Estimated by a model fitted to DFT

Within estimated r2SCAN+rVV10, the Zr(0001)/ZnGa$_2$O$_4$(001) interface (remark: this method failed a lab check: a work of adhesion's change between two substrates) is found to have an ideal work of separation (W$_{sep}$) of 2.89 J/m^2.
Sc$_3$InN(110) (Pm-3m)/Li(100) (Im-3m) was studied in estimated r2SCAN+rVV10, where its separation work equals 1.55 J/m^2.
Within estimated r2SCAN+rVV10, CuAu(101) on HfO2(001) (tetragonal zirconia structure) (remark: this method failed a lab check: a work of adhesion's change between two substrates) is found to have an ideal work of separation (W$_{sep}$) of 0.85 J/m^2.
Au(100) (Fm-3m)/NbB$_2$(10-11) (P6/mmm) was studied in estimated r2SCAN+rVV10, where its separation work equals 2.63 J/m^2.
Within estimated r2SCAN+rVV10, Pmc21 ScAlN2(100) [wurtzite (11-20)] on R-3m B6P(0001) is found to have a separation work of 3.87 J/m^2.
Hf$_3$Si$_2$(110) (P4/mbm)/BaAg$_5$(11-21) (P6/mmm) was studied in estimated r2SCAN+rVV10, where its separation work equals 2.49 J/m^2.
Within estimated r2SCAN+rVV10, Pmmn TaNi3(010) on Fd-3m LaMg2(100) is found to have a separation work of 3.77 J/m^2.
Pm-3m LaPb3(100) on Immm Ti3B4(001) was studied in estimated r2SCAN+rVV10, where its separation work equals 2.1 J/m^2.